Machine-learning estimates (not calculations):

When Bi2Po2Se (R-3m) is calculated with ML-r2SCAN+rVV10, the electron density-of-states effective mass is 0.105 m_e.

When LiMgF4 (P21/c) is calculated with ML-r²SCAN, the electron density-of-states effective mass is 11.7 m_e.